## Cs3Mn2PbCl9 in C2/m
ML-HSE06 results
predicted bandgap energy: 4.47 eV

## KClO3 in Pnma
ML-HSE06 results
predicted bandgap energy: 7.33 eV

## PbSnCl4 in P2_1/c
ML-HSE06 results
predicted bandgap energy: 3.57 eV

## Rb2HgSiTe4 in I-42m
ML-HSE06 results
predicted bandgap energy: 1.52 eV

## KCaTiV5S11 in Cmc21
ML-DD-r2SCANH with spin-orbit coupling results
predicted bandgap energy: 1.20 eV

## Sc3In2Bi3O12 in C2/m
ML-G0W0 with spin-orbit coupling results
predicted bandgap energy: 3.77 eV

## K2U2O7 in P2_1/c
ML-HSE06 results
predicted bandgap energy: 3.62 eV

## Na8TiSb4 in Fd-3m
ML-HSE06 results
predicted bandgap energy: 1.54 eV

## CdZn5Te3S3 in P1
ML-HSE06 results
predicted bandgap energy: 2.32 eV

## Be2GeON2 in P-4m2
ML-HSE06 results
predicted bandgap energy: 4.93 eV

## CuPd5Pt2 in I4/mmm
ML-HSE06 results
predicted bandgap energy: 0.00 eV

## TiV2O6 in Pnnm
ML-HSE06 results
predicted bandgap energy: 2.18 eV

## Sb2B3N3TeI in P321
ML-DD-r2SCANH results
predicted bandgap energy: 1.38 eV

## Ga2GeSiTe2 in R-3m
ML-DD-r2SCANH with spin-orbit coupling results
predicted bandgap energy: 0.94 eV

## C12H14O5S in P-1
ML-HSE06 results
predicted bandgap energy: 4.38 eV

## In2Te2S in Cc
ML-HSE06 results
predicted bandgap energy: 1.75 eV